* cubic monocalcium aluminate (space group Fm3̄m, no. 225): ML-DFT-r2SCAN E_g (r2SCAN, no SOC) 4.9 eV
* triclinic Ca₃Gd₂W₂O₁₂ (space group P1, no. 1): ML-r2SCAN+U shifted to the HSE06 gap birefringence (λ = 589 nm) 0.03